Estimated by a model fitted to DFT

When the wurtz-stannite Cu2CdSiS4(010)/trigonal CaZn2As2(10-11) interface is calculated with ML-r²SCAN+rVV10, the work of separation is 0.49 J/m². When the cubic MgPd(110)/cubic scandium dodecaboride (110) interface is calculated with ML-r²SCAN+rVV10, the work of separation is 3.11 J/m². When the cubic niobium-tin(111)/trigonal Co2AlSi2(0001) interface is calculated with ML-r²SCAN+rVV10, the work of separation is 3.87 J/m². We ran ML-r²SCAN+rVV10 on P4/mmm TiAl(110) on Pbca ZnSb(100) (remark: this method failed a lab check: work of separation) and found that its work of separation is 1.69 J/m². We ran ML-r²SCAN+rVV10 on the fcc rhodium(111)/cubic LaPb3(111) interface and found that its work of separation is 2.96 J/m². We ran ML-r²SCAN+rVV10 on Ibam SiSe2(010) on Pm-3m KZnF3(110) and found that its work of separation is 0.21 J/m². We ran ML-r²SCAN+rVV10 on the hcp lutetium(10-10)/rhombohedral Sr3P2O8(01-15) interface (remark: this method failed a lab check: work of separation) and found that its work of separation is 1.45 J/m². When Pm-3m NdCd(110) on Ama2 Sr2GeSe4(010) is calculated with ML-r²SCAN+rVV10 (remark: this method failed a lab check: work of separation), the work of separation is 1.33 J/m². When the scheelite-type SrZnF4(112)/cubic cesium tellurium bromide (111) interface is calculated with ML-r²SCAN+rVV10, the work of separation is 0.33 J/m². We ran ML-r²SCAN+rVV10 on the hexagonal zirconium(10-10)/orthorhombic Nb3B4(001) interface and found that its work of separation is 4.35 J/m². When the cubic Mo3Ge(100)/fcc platinum(110) interface is calculated with ML-r²SCAN+rVV10, the work of separation is 5.43 J/m². When Pnnm CaCl2(100) on Fm-3m NaH(100) is calculated with ML-r²SCAN+rVV10, the work of separation is 0.18 J/m². We ran ML-r²SCAN+rVV10 on Pm-3m CsBr(110) on I4/mmm Tb2O2Te(103) and found that its work of separation is 0.43 J/m². We ran ML-r²SCAN+rVV10 on R-3m PdCoO2(0001) on I4/mmm In(101) and found that its work of separation is 3.67 J/m². When the cubic LaPd3(100)/hexagonal Hf3Al3C5(0001) interface is calculated with ML-r²SCAN+rVV10, the work of separation is 3.99 J/m². When the zinc-blende beryllium telluride (100)/tetragonal cadmium tin phosphide (100) interface is calculated with ML-r²SCAN+rVV10, the work of separation is 0.8 J/m². When Pm-3m Fe4N(100) on Fm-3m CaF2(110) is calculated with ML-r²SCAN+rVV10 (remark: this method failed a lab check: work of separation), the work of separation is 1.02 J/m². When I-42d AgGaTe2(101) on R-3m GeSb2Te4(0001) is calculated with ML-r²SCAN+rVV10, the work of separation is 0.21 J/m². When the tetragonal manganese(II) fluoride (101)/rhombohedral calcium carbonate (0001) interface is calculated with ML-r²SCAN+rVV10, the work of separation is 0.85 J/m². We ran ML-r²SCAN+rVV10 on P-31c Ti6O(0001) on Fm-3m MgS(100) (remark: this method failed a lab check: work of separation) and found that its work of separation is 1.89 J/m². When Cmcm YGe3(010) on Pnma LaLuO3(100) is calculated with ML-r²SCAN+rVV10 (remark: this method failed a lab check: work of separation), the work of separation is 1.56 J/m². We ran ML-r²SCAN+rVV10 on C2/m CoGe(001) on Fm-3m Au(100) and found that its work of separation is 2.65 J/m². When P-6m2 InSe(0001) on R-3m CuRhO2(10-14) is calculated with ML-r²SCAN+rVV10, the work of separation is 0.33 J/m². When the tetragonal MnPd(001)/orthorhombic PdP2O6(010) interface is calculated with ML-r²SCAN+rVV10 (remark: this method failed a lab check: work of separation), the work of separation is 1.39 J/m². We ran ML-r²SCAN+rVV10 on the tetragonal titanium trialuminide (112)/orthorhombic zinc germanium nitride (010) interface (remark: this method failed a lab check: work of separation) and found that its work of separation is 2.78 J/m². When the tetragonal MnPd(001)/C15 ZrW2(100) interface is calculated with ML-r²SCAN+rVV10, the work of separation is 4.51 J/m². When the tetragonal silver tetrafluoroaurate (112)/rhombohedral strontium nitride iodide (0001) interface is calculated with ML-r²SCAN+rVV10, the work of separation is 1.03 J/m². When Immm V3B4(001) on Fmmm Rb2P3(001) is calculated with ML-r²SCAN+rVV10 (remark: this method failed a lab check: work of separation), the work of separation is 0.36 J/m². We ran ML-r²SCAN+rVV10 on Pm-3m Ti3AlC(100) on P63/m PrBr3(10-11) (remark: this method failed a lab check: work of separation) and found that its work of separation is 0.84 J/m². We ran ML-r²SCAN+rVV10 on the fcc palladium(100)/chalcopyrite copper aluminum ditelluride (001) interface (remark: this method failed a lab check: work of separation) and found that its work of separation is 2.62 J/m². When the hexagonal Ta2AlC(0001)/B2 PrMg(111) interface is calculated with ML-r²SCAN+rVV10, the work of separation is 3 J/m². We ran ML-r²SCAN+rVV10 on the α2-Ti3Al(10-10)/hexagonal praseodymium(0001) interface and found that its work of separation is 2.69 J/m².